* zircon-type TaBO₄(100) grown on tetragonal Nb₃B₂(100): ML-r²SCAN+rVV10 shortest interatomic distance across the interface 1.96 Å